Rough figures, taken from calculations and perturbed at random.

As for the tin–vacancy pair moving on the niobium sublattice in bcc Nb (No. 229), the migration barrier (in all three dimensions) with approximate r2SCAN comes out at 1.22 eV.
We consider the niobium–vacancy pair moving on the iridium sublattice in fcc Ir (No. 225), for which the approximate r2SCAN migration barrier (in all three dimensions) is about 2.60 eV.
For diffusion of interstitial palladium in cuprite Cu2O (No. 224, q=0), we find the approximate r2SCAN migration barrier (in all three dimensions) to be about 0.81 eV.
Within approximate HSE06, the migration barrier (along [0 0 1]) for diffusion of interstitial chlorine in rutile GeO2 (No. 136, q=+1) comes to about 0.69 eV.
Note on Ti migration by the interstitial mechanism in La2O3 (P-3m1, hexagonal, charge +4) (remark: The lowest form's or the saddle's largest moves, in the smaller cell and then in HSE06, add up to over 0.8 Å, so HSE06's value is less sure): migration barrier (within the (0 0 1) plane) with approximate r2SCAN is about 0.7 eV.
Applied to C migration by the vacancy mechanism in GeO2 (P42/mnm, rutile, on O's site, paired with a vacancy of O, charge 0, unpaired electrons: 2) (remark: In HSE06 the form with 0 unpaired electrons is 0.08 eV lower, and its own barrier is 2.84 eV), approximate r2SCAN gives the migration barrier (in all three dimensions) as 2.72 eV.
With approximate r2SCAN, the migration barrier (in all three dimensions) for the arsenic–vacancy pair moving on the silicon sublattice in diamond-cubic Si (No. 227, q=-1, unpaired electrons: 2) (remark: If the spin changes on the way, to 0 unpaired electrons, the barrier in r2SCAN could be as low as 1.15 eV; If the spin changes on the way, to 0 unpaired electrons, the barrier in HSE06 could be as low as 1.19 eV) is about 1.39 eV.
This section concerns diffusion of interstitial silicon in zincblende GaSb (No. 216, q=0), whose migration barrier (in all three dimensions) in approximate HSE06 is 0.30 eV.
Using approximate r2SCAN, we find that the migration barrier (in all three dimensions) for Ta migration by the interstitial mechanism in GaSb (F-43m, zinc-blende, charge +2, unpaired electrons: 3) (remark: The search reached its limit of time before it had tried every likely hop, so a lower path is likelier than usual; The lowest form's or the saddle's largest moves, in the smaller cell and then in HSE06, add up to over 0.8 Å, so HSE06's value is less sure) is about 1.68 eV.
